# A fitted model's guesses for real and hypothetical materials (not calculations)

Q: What does ML-r2SCAN+U give for Co2HfSnO6 [P2_1/m, No. 11]?
A: The hole effective mass is 6.9 m_0.

Q: What does ML-r2SCAN+rVV10 give for B6O(01-12) (R-3m)/Bi2Se3(0001) (R-3m) (remark: this method failed a lab check)?
A: The work of separation (WoS) is 1.36 J/m².

Task: estimate the ML-r2SCAN result for V3Mn4Al [Pmmm, No. 47].
Answer: compression modulus 94 GPa

Q: What does ML-r2SCAN with HSE06 band edges give for RhGa on Si(001) (remark: this method failed a lab check)?
A: The n-SBH is 0.63 eV.

Task: estimate the ML-r2SCAN result for SmHf2Rh3 [P4/mmm, No. 123].
Answer: formation energy per atom -0.89 eV per atom

Q: What does ML-r2SCAN give for CrO3 [P2_12_12_1, No. 19]?
A: The r2SCAN electronic dielectric constant is 4.05.

Task: estimate the ML-r2SCAN result for NdCo3TeAs10 [Pnma, No. 62] (temperature: 300).
Answer: isotopically pure average lattice thermal conductivity at 300 K (r2SCAN, BTE) 4.2 W/m·K

Task: estimate the ML-r2SCAN+rVV10 result for a-Sb35Te34Se31 (remark: a learned potential made the glass).
Answer: E-modulus 20.1 GPa